Rough figures, taken from calculations and perturbed at random

* Hf0.5Zr0.5O2 in hafnia's polar orthorhombic form, with Hf and Zr in alternate (001) planes, one F atom in place of a host O atom paired with the V_O defect at nearest-neighbour distance: approximate HSE06 transition level for +2/+1 relative to the VBM 3.84 eV
* α-quartz SiO2, Sn on Si's site next to interstitial H: approximate HSE06 position of the 0/-1 level above the VBM 4.54 eV
* θ-Al2O3, C on O moving with a neighbouring V_O with charge 0: approximate r2SCAN (remark: r2SCAN's barrier changed by +0.39 eV from the smaller supercell to the larger, so it may not be converged in the cell's size) activation energy for migration (along [0 1 0]) 3.22 eV
* 4H-SiC, nearest-neighbour pair of substitutional Mg on the Si site and a single C interstitial: approximate HSE06 (remark: Mg_Si–C_i can rearrange into a lower defect) transition level above valence band (+1/0) 0.64 eV
* monoclinic ZrO2 in P21/c, 1NN complex of Al on the Zr sublattice with H at an interstitial site: approximate HSE06 binding energy of the -2 complex 0.41 eV
* hexagonal La2O3, Al on the La site: approximate HSE06 0/-1 level relative to the VBM 5.04 eV
* bixbyite Y2O3, extra H atom between lattice sites and F on the O sublattice side by side: approximate HSE06 transition level for -1/-2 relative to the VBM 6 eV
* β-Ga2O3, Mg_Ga substitution beside substitutional C on the O sublattice: approximate HSE06 association energy for C_O(+3) + Mg_Ga(-1) → C_O–Mg_Ga(+2) 1.22 eV
* rhombohedral LaAlO3 in R-3c, nearest-neighbor pair of substitutional N on the O sublattice and a N_O substitution: approximate HSE06 charge-conserving binding energy for N_O(-1) + N_O(-1) → N_O–N_O(-2) 0.12 eV
* cubic InP in F-43m, P monovacancy adjacent to Zn on the In sublattice: approximate HSE06 neutral binding energy 2.04 eV
* c-BN, C_B-O_N pair: approximate HSE06 energy gain upon C_B(+1) + O_N(+1) → C_B–O_N(+2) -1.33 eV
* Ge, vacancy-assisted Sb on Ge sites (with V_Ge) with charge -2, diamond-cubic, unpaired electrons: 1: approximate r2SCAN (remark: At the lowest form or the saddle a carrier is only weakly bound, and spreads over much of the supercell; The program warned of excitonic_instability at the lowest form or on the highest hop, so an electronic state may not be the lowest) migration energy (in all three dimensions) 0.43 eV
* zinc-blende GaP, extra H atom between lattice sites directly beside the Ga vacancy: approximate HSE06 (remark: v_Ga can rearrange into a lower defect) binding energy (positive if they attract) (v_Ga(-1) + H_i(+1) → v_Ga–H_i(0)) 2.29 eV
* diamond cubic Si, P at a site normally held by Si directly beside a single Bi atom replacing Si: approximate HSE06 ε(+1/0) referenced to the valence band edge 0.83 eV
* anatase TiO2, diffusing Ru interstitials carrying total charge +4, unpaired electrons: 2: approximate HSE06 activation energy for migration (in all three dimensions) 2.04 eV
* monoclinic HfO2, nitrogen substituting for oxygen next to sulfur replacing an oxygen atom: approximate HSE06 (remark: a level of N_O–S_O may be missing) complex binding energy, N_O(-1) + S_O(+2) → N_O–S_O(+1) 2.23 eV
* zinc-blende CdTe, mobile interstitial Fe, q = +1, unpaired electrons: 3: approximate r2SCAN (remark: The search reached its limit of time before it had tried every likely hop, so a lower path is likelier than usual) migration enthalpy (in all three dimensions) 0.25 eV
* wurtzite ZnO, nearest-neighbour pair of Ga at a site normally held by Zn and Sn substituting for Zn: approximate HSE06 Fermi-level-dependent binding energy at mid-gap -0.66 eV
* C in Fd-3m, S at a C site paired with Sn replacing a C atom: approximate HSE06 (remark: S_C–Sn_C(-2) has rearranged away from the named sites; the host may rearrange around S_C–Sn_C(-2); S_C–Sn_C(-2) may not be converged) binding energy for S_C(-1) + Sn_C(0) + e⁻ → S_C–Sn_C(-2) 1.89 eV
* quartz-type GeO2, vacant O site adjacent to the P-on-Ge substitution: approximate HSE06 association energy for P_Ge(+1) + v_O(0) → P_Ge–v_O(+1) -0.96 eV
* wurtzite GaN, P atom occupying a N site beside As substituting for N: approximate HSE06 binding energy associated with As_N(0) + P_N(0) → As_N–P_N(0) 0.08 eV
* SiGe, ordered as zinc blende (the real alloy is random), interstitial H: approximate HSE06 +1/-1 ionization level above the VBM 0.48 eV
* zinc-blende GaAs, Si on Ga's site next to Sn on Ga's site: approximate HSE06 binding energy evaluated at mid-gap -0.16 eV
* fluorite CaF2, substitutional Y on the Ca sublattice beside substitutional Na on the Ca sublattice: approximate HSE06 (remark: the host may rearrange around Na_Ca–Y_Ca(-2); the host may rearrange around Y_Ca(-1)) binding energy associated with Na_Ca(-1) + Y_Ca(-1) → Na_Ca–Y_Ca(-2) -0.7 eV
* SrTiO3 in I4/mcm, In_int in the +3 charge state, tetragonal: approximate r2SCAN migration barrier (in all three dimensions) 0.74 eV
* InGaZnO4 in P2/m, substitutional F on the O sublattice next to N on the O site, an ordered alloy: approximate HSE06 (remark: F_O–N_O(+4) may not be converged) position of the +4/+3 level above the VBM 0.46 eV
* wurtzite AlN in P63mc, complex of S occupying one N site and substitutional Ga on the Al site at nearest-neighbour separation: approximate HSE06 binding energy with pair and constituents neutral 0.29 eV
* C-type Sc2O3, complex of one Si atom in place of a host Sc atom and the Mg-on-Sc substitution at nearest-neighbour separation: approximate HSE06 0/-2 thermodynamic level (from VBM) 5.25 eV
* fluorite-type NiSi2, He in interstitial configuration: approximate r2SCAN energy barrier for diffusion (excluding formation) (in all three dimensions) 3.59 eV